At the ML-DD-RSH-CAM level, a nitrogen-on-oxygen substitution (NO) in trigonal silver erbium aluminum oxide Ag2ErAlO4 (#164) (remark: further charges may be stable; 4f levels left out) shows a (-/0) charge transition level above the VBM of 1.77 eV.

At the ML-r2SCAN with HSE06 band edges level, a carbon-on-phosphorus substitution (CP) in monoclinic ordered ZnSiAs1.5P0.5 (#5) (remark: further charges may be stable) shows a (-/0) charge transition level above the VBM of 0.02 eV.

According to ML-r2SCAN with HSE06 band edges, a vanadium-on-tin substitution in stannite Cu2MgSnS4 (remark: further charges may be stable) has a (-/0) charge transition level above the VBM of 0.94 eV.

According to ML-DFT-HSE06, Mg on Y's site in YAgSrF6 (P42nm) (remark: further charges may be stable) has a (-/0) charge transition level above the VBM of 1.14 eV.

According to ML-DFT-HSE06, an aluminum-on-tin substitution (AlSn) in orthorhombic zirconium tin sulfide ZrSnS3 (#62) (remark: further charges may be stable) has a (-/0) charge transition level above the VBM of 1.36 eV.

At the ML-DFT-HSE06 level, S on Zn's site in MgZn3S4 (I-42m) (remark: further charges may be stable) shows a (-/0) charge transition level above the VBM of 2.03 eV.

At the ML-r2SCAN with HSE06 band edges level, Mg vacancy in CaMgZnP2 (P2/m) (remark: further charges may be stable) shows a (-/0) charge transition level above the VBM of 0.06 eV.

At the ML-DFT-HSE06 level, antisite copper on the indium sublattice (CuIn) in tetragonal CuIn3P2Se2 (#115) (remark: further charges may be stable) shows a (-/0) charge transition level above the VBM of 0.04 eV.

According to ML-DD-RSH-CAM, a lanthanum-on-barium substitution (LaBa) in trigonal barium magnesium arsenide BaMg5As4 (#164) (remark: further charges may be stable) has a (-/0) charge transition level above the VBM of 1.72 eV.

According to ML-DFT-HSE06, a lithium-on-beryllium substitution (LiBe) in B3 BeTe (remark: further charges may be stable) has a (-/0) charge transition level above the VBM of 0.09 eV.

According to ML-r2SCAN with HSE06 band edges, an oxygen monovacancy (VO) in rhombohedral RaHf(BO3)2 (#167) (remark: further charges may be stable) has a (-/0) charge transition level above the VBM of 5.42 eV.

According to ML-DFT-HSE06, a tellurium monovacancy (VTe) in triclinic ordered Cs0.5K0.5Tl4InTeSe3 (#2) (remark: further charges may be stable) has a (-/0) charge transition level above the VBM of 1.16 eV.

At the ML-DFT-HSE06 level, a nitrogen-on-oxygen substitution (NO) in cubic yttrium oxide Y2O3 (#206) (remark: further charges may be stable) shows a (-/0) charge transition level above the VBM of 2.44 eV.

At the ML-r2SCAN with HSE06 band edges level, a potassium monovacancy (VK) in monoclinic KMgCdInTe4 (#14) (remark: further charges may be stable) shows a (-/0) charge transition level above the VBM of 0.27 eV.

According to ML-DFT-HSE06, a chromium-on-scandium substitution (CrSc) in cubic scandium oxide Sc2O3 (#206) (remark: further charges may be stable) has a (-/0) charge transition level above the VBM of 4.66 eV.

At the ML-r2SCAN+rVV10 with HSE06 band edges level, a manganese-on-niobium substitution (MnNb) in cubic copper niobium oxide Cu3NbO4 (#215) (remark: further charges may be stable) shows a (-/0) charge transition level above the VBM of 1.29 eV.